Surrogate-model predictions

ML-r2SCAN+rVV10 gives LiYF4(112) covered by Ce(111) (remark: this method failed a lab check: a work of adhesion's change between two substrates) a work of separation W_sep of 0.81 J/m2.
ML-r2SCAN+rVV10 predicts that Pm-3m MgAg(100) on I-42d CaGeN2(001) (remark: this method failed a lab check: work of separation) has a work of separation W_sep of 1.7 J/m2.
ML-r2SCAN+rVV10 gives Mo2B(101) covered by Pt3Sn(111) (remark: this method has passed no lab check, and failed one on pairs that react) a work of separation W_sep of 3.94 J/m2.
ML-r2SCAN+rVV10 gives AlAs(110) covered by LaZn5(10-10) (remark: this method failed a lab check: work of separation) a work of separation W_sep of 1.99 J/m2.
ML-r2SCAN+rVV10 gives Rb2PtS2(011) covered by Co2FeAl(111) (remark: this method failed a lab check: work of separation) a work of separation W_sep of 1.16 J/m2.
ML-r2SCAN+rVV10 gives KErTe2(0001) covered by BaSi2O5(100) a work of separation W_sep of 1.04 J/m2.
ML-r2SCAN+rVV10 gives Sc2Si2O7(110) covered by Sn(100) (remark: this method failed a lab check: a work of adhesion's change between two substrates) a work of separation W_sep of 0.36 J/m2.
ML-r2SCAN+rVV10 predicts that Co2Al9(101) covered by NdMg2(111) has a work of separation W_sep of 2.67 J/m2.
ML-r2SCAN+rVV10 predicts that MgTe2(110) covered by Zr5Te6(11-20) (remark: this method failed a lab check: work of separation) has a work of separation W_sep of 1.4 J/m2.
ML-r2SCAN+rVV10 predicts that NiSb(10-10) covered by Na(111) has a work of separation W_sep of 1.42 J/m2.
ML-r2SCAN+rVV10 gives Fm-3m HfN(100) on Fm-3m GdSb(100) a work of separation W_sep of 1.8 J/m2.
ML-r2SCAN+rVV10 predicts that Pnma NiSi(111) on Pm-3m YbIn(110) has a work of separation W_sep of 2.67 J/m2.
ML-r2SCAN+rVV10 predicts that Ni(001) on InTaO4(−111) (wolframite structure) (remark: this method failed a lab check: a work of adhesion's change between two substrates) has a work of separation W_sep of 1.82 J/m2.
ML-r2SCAN+rVV10 predicts that RbO(011) covered by TbMg(111) (remark: this method failed a lab check: work of separation) has a work of separation W_sep of 0.74 J/m2.
ML-r2SCAN+rVV10 predicts that Ta3S2(010) covered by NiSb2(010) has a work of separation W_sep of 0.41 J/m2.
ML-r2SCAN+rVV10 gives Fm-3m PaN(111) on P4/mmm FePt(101) a work of separation W_sep of 4.78 J/m2.
ML-r2SCAN+rVV10 gives Cmce BaSiN2(010) on Fm-3m NaI(110) a work of separation W_sep of 0.37 J/m2.
ML-r2SCAN+rVV10 predicts that TiSb2(101) covered by In(101) has a work of separation W_sep of 1.26 J/m2.
ML-r2SCAN+rVV10 predicts that Pm-3m RuAl(111) on P-3m1 SrMg2N2(0001) (remark: this method failed a lab check: work of separation) has a work of separation W_sep of 2.56 J/m2.
ML-r2SCAN+rVV10 predicts that BaCu2S2(001) covered by CuAl2(101) (remark: this method failed a lab check: work of separation) has a work of separation W_sep of 2.16 J/m2.
ML-r2SCAN+rVV10 gives CsICl2(10-11) covered by tetragonal ZrO2(100) a work of separation W_sep of 0.77 J/m2.
ML-r2SCAN+rVV10 gives Ti3O(10-11) covered by Au(111) a work of separation W_sep of 4.17 J/m2.
ML-r2SCAN+rVV10 gives SnO(001) covered by Co2MnSi(110) (remark: this method failed a lab check: work of separation) a work of separation W_sep of 1.43 J/m2.
ML-r2SCAN+rVV10 gives CuInO2(11-20) covered by PdAs2(110) (remark: this method failed a lab check: work of separation) a work of separation W_sep of 1.15 J/m2.
ML-r2SCAN+rVV10 predicts that P6/mmm YbSi2(11-20) on P63/mmc GaS(0001) (remark: this method failed a lab check: work of separation) has a work of separation W_sep of 0.49 J/m2.
ML-r2SCAN+rVV10 gives SrF2(110) covered by Al(110) (remark: this method failed a lab check: work of separation) a work of separation W_sep of 0.62 J/m2.
ML-r2SCAN+rVV10 predicts that TmIn3(100) covered by PtCoO2(0001) has a work of separation W_sep of 4.82 J/m2.
ML-r2SCAN+rVV10 gives K2Pt(110) covered by Si(110) a work of separation W_sep of 1.79 J/m2.
ML-r2SCAN+rVV10 predicts that Pm-3m YPd3(111) on Pm-3n Nb3Ge(110) has a work of separation W_sep of 3.44 J/m2.
ML-r2SCAN+rVV10 gives I4/mcm BaTe2(101) on Pnma SrH2(100) a work of separation W_sep of 0.9 J/m2.
ML-r2SCAN+rVV10 predicts that cubic ZnS(110) covered by LaZn(100) (remark: this method failed a lab check: work of separation) has a work of separation W_sep of 1.65 J/m2.
ML-r2SCAN+rVV10 predicts that BaF2(110) covered by FeSi(110) has a work of separation W_sep of 0.67 J/m2.